Compound & Symmetry & Theory & Remark & Result \\
\hline
ScCo4Sn & F-43m & ML-r2SCAN, quasi-harmonic to first order & - & mean linear thermal expansion coefficient at room temperature from r2SCAN 14.7 ppm/°C \\
corundum-structured alumina (11−20)/titanium nitride (001) interface & - & ML-r2SCAN+rVV10 & this method failed a lab check & ideal work of separation 1.14 J/m2 \\
glassy Ta2O5-BaO-GeO2 (molar ratio 66.7:20:13.3) & - & ML-r2SCAN+rVV10 & a learned potential made the glass & elastic modulus 81 GPa \\
amorphous Cu42Hf37Y21 oxide & - & ML-r2SCAN with HSE06's shift & a learned potential made the glass; this method failed a lab check & estimated Eg (Tauc) 4.08 eV \\